Values estimated by a neural network for possibly hypothetical materials (not calculations).

crystal  space group  method  compression modulus [GPa]
K4InS3  P21/c  ML-r2SCAN+rVV10  21.2
Ag4 Ca1 La3  #123  ML-DFT-r2SCAN  50.6
Br1 I1 Rh2 Te2  #8  ML-r2SCAN+rVV10  36.8
B1 Fe8 Pt8 Rh2 Si1  #164  ML-DFT-r2SCAN  215
Al2 Ir5 Si1  #55  ML-DFT-r2SCAN  279
Cu3 Ga1 O6 S2  #99  ML-r2SCAN+rVV10  60
Ir2 Mo2 Si1  #71  ML-DFT-r2SCAN  299
As1 S1 Sb2 Y4  #10  ML-r2SCAN+rVV10  77
Sr9Bi4O3  I4mm  ML-DFT-r2SCAN  40.5
ThW6S8  R-3  ML-r2SCAN+rVV10  124
Pd4 Sc3 Y1  #123  ML-DFT-r2SCAN  113
Ga1 V1  #63  ML-DFT-PBEsol  153